Surrogate-model predictions

Q: What does ML-predicted r²SCAN+rVV10 give for Sn(100)/α-MoB-structured MoB(112) (remark: this method has passed no lab check, and failed one on pairs that react)?
A: The ideal work of separation is 1.94 J/m².

Q: What does ML-predicted r²SCAN+rVV10 give for the SnSb₂Te₄(0001)/LaCuO₂(112̄0) interface?
A: The ideal work of separation is 0.43 J/m².

Task: estimate the ML-predicted r²SCAN+rVV10 result for the Ag(110)/AgCl(100) interface (remark: this method failed a lab check: work of separation).
Answer: ideal work of separation 1.15 J/m²

Task: estimate the ML-predicted r²SCAN+rVV10 result for Pm-3m BaMoO3(100) on Pm-3m Ca3PN(100) (remark: this method failed a lab check: work of separation).
Answer: ideal work of separation 2.51 J/m²

Task: estimate the ML-predicted r²SCAN+rVV10 result for the NbPd₃(101)/MgPd(111) interface.
Answer: ideal work of separation 3.67 J/m²

Q: What does ML-predicted r²SCAN+rVV10 give for the NiMnSb(100)/CoAl(110) interface?
A: The ideal work of separation is 3.56 J/m².

Task: estimate the ML-predicted r²SCAN+rVV10 result for Fm-3m Co2MnSi(111) on P63mc ZnS(0001)B (remark: this method failed a lab check: work of separation).
Answer: ideal work of separation 2.06 J/m²

Q: What does ML-predicted r²SCAN+rVV10 give for Pnma LaScO3(100) on P21/c Ca3WO6(010)?
A: The ideal work of separation is 2.72 J/m².

Task: estimate the ML-predicted r²SCAN+rVV10 result for Fd-3m LiGa(110) on I-42d AgInSe2(101) (remark: this method failed a lab check: work of separation).
Answer: ideal work of separation 1.21 J/m²

Task: estimate the ML-predicted r²SCAN+rVV10 result for the AlB₂(101̄2)/BaNb₄O₆(001) interface.
Answer: ideal work of separation 1.95 J/m²

Q: What does ML-predicted r²SCAN+rVV10 give for Fm-3m ZrB12(100) on P6/mmm LaCu2(10-11)?
A: The ideal work of separation is 3.12 J/m².

Task: estimate the ML-predicted r²SCAN+rVV10 result for the YAg(110)/Ta₅N₆(101̄0) interface.
Answer: ideal work of separation 3.3 J/m²

Q: What does ML-predicted r²SCAN+rVV10 give for P-6m2 TaN(10-10) on P4/mbm Nb3B2(111)?
A: The ideal work of separation is 3.33 J/m².

Q: What does ML-predicted r²SCAN+rVV10 give for the NdTe(100)/V₂GaC(0001) interface?
A: The ideal work of separation is 2.34 J/m².

Task: estimate the ML-predicted r²SCAN+rVV10 result for the TmTl(110)/Si(110) interface (remark: this method failed a lab check: work of separation).
Answer: ideal work of separation 2.45 J/m²

Task: estimate the ML-predicted r²SCAN+rVV10 result for the ZrRu(111)/WS₂(0001) interface (remark: this method failed a lab check: work of separation).
Answer: ideal work of separation 1.58 J/m²

Q: What does ML-predicted r²SCAN+rVV10 give for the TaO₂(100)/AlPO₄(101̄0) interface (remark: this method failed a lab check: work of separation)?
A: The ideal work of separation is 1.39 J/m².

Task: estimate the ML-predicted r²SCAN+rVV10 result for the TiAl₃(112)/SiGe(110) interface (remark: this method failed a lab check: work of separation).
Answer: ideal work of separation 2.42 J/m²

Q: What does ML-predicted r²SCAN+rVV10 give for the In(101)/Ti₃B₄(001) interface?
A: The ideal work of separation is 2.61 J/m².

Task: estimate the ML-predicted r²SCAN+rVV10 result for the TmMg(100)/Sm₂O₂S(011̄1) interface (remark: this method failed a lab check: work of separation).
Answer: ideal work of separation 2.18 J/m²

Task: estimate the ML-predicted r²SCAN+rVV10 result for the Sn(110)/Be(0001) interface.
Answer: ideal work of separation 1.44 J/m²

Task: estimate the ML-predicted r²SCAN+rVV10 result for the TiAl(001)/GaAs(100) interface (remark: this method failed a lab check: work of separation).
Answer: ideal work of separation 3.69 J/m²

Task: estimate the ML-predicted r²SCAN+rVV10 result for the monoclinic Al₂O₃(100)/CuSbS₂(001) interface.
Answer: ideal work of separation 0.39 J/m²

Task: estimate the ML-predicted r²SCAN+rVV10 result for Fd-3m LaNi2(111) on P6/mmm YB2(10-11).
Answer: ideal work of separation 2.22 J/m²

Task: estimate the ML-predicted r²SCAN+rVV10 result for the Fe₃Al₂Si₄(021)/Mn₂Au(001) interface.
Answer: ideal work of separation 3.45 J/m²

Q: What does ML-predicted r²SCAN+rVV10 give for the Mo(110)/Mo₂GaC(101̄0) interface?
A: The ideal work of separation is 3.22 J/m².

Q: What does ML-predicted r²SCAN+rVV10 give for P63/m Ti3Se4(10-10) on Fm-3m Cs2ZrCl6(100) (remark: this method failed a lab check: work of separation)?
A: The ideal work of separation is 0.54 J/m².

Task: estimate the ML-predicted r²SCAN+rVV10 result for Zr(0001) on CaMoO4(001) (scheelite structure) (remark: this method failed a lab check: a work of adhesion's change between two substrates).
Answer: ideal work of separation 2.79 J/m²

Q: What does ML-predicted r²SCAN+rVV10 give for the Sb(0001)/Ni₃Si(111) interface?
A: The ideal work of separation is 1.58 J/m².

Task: estimate the ML-predicted r²SCAN+rVV10 result for the PdGa(100)/NiAl(110) interface.
Answer: ideal work of separation 2.62 J/m²

Task: estimate the ML-predicted r²SCAN+rVV10 result for the PtIn₂(110)/SrGa₄(112) interface.
Answer: ideal work of separation 1.56 J/m²

Task: estimate the ML-predicted r²SCAN+rVV10 result for P63/mmc Cr2AlC(0001) on Pnma SrCO3(100) (remark: this method failed a lab check: work of separation).
Answer: ideal work of separation 1.26 J/m²